## tetragonal ZnGeP<sub>2</sub>(110)/orthorhombic KCuO<sub>2</sub>(010) heterostructure
ML-r²SCAN+rVV10 with HSE06 band edges results
ΔE<sub>v</sub> (ZnGeP<sub>2</sub> relative to KCuO<sub>2</sub>): 0.00 eV

## Ra5MgO6 (C2/m), (101) surface
ML-r²SCAN+rVV10 results
VBM depth below vacuum: 3.01 eV

## amorphous Ge–Se–S (35 at.% Ge, 48 at.% Se and 17 at.% S)
ML-r²SCAN+D3 results
remark: a learned potential made the glass
energy of formation: -0.20 eV/atom

## Ba<sub>2</sub>Ag<sub>2</sub>TeSF<sub>2</sub> (P4mm, No. 99)
ML-r²SCAN results
m<sub>e</sub>*: 0.34 m0